Estimated by a model fitted to DFT

{"formula": "TaIr3(100)/ZrPtGe(100) interface", "xc": "ML-estimated r2SCAN+rVV10", "interfacial work of separation [J/m^2]": 5.42}
{"formula": "HfSi(001)/LaCd(110) interface", "xc": "ML-estimated r2SCAN+rVV10", "interfacial work of separation [J/m^2]": 2.16}
{"formula": "Pnma CaTiO3(100) on R-3 ZnSnF6(01-12)", "xc": "ML-estimated r2SCAN+rVV10", "interfacial work of separation [J/m^2]": 1.08}
{"formula": "Fe3O4(100)/TiB(001) interface", "xc": "ML-estimated r2SCAN+rVV10", "interfacial work of separation [J/m^2]": 3.96}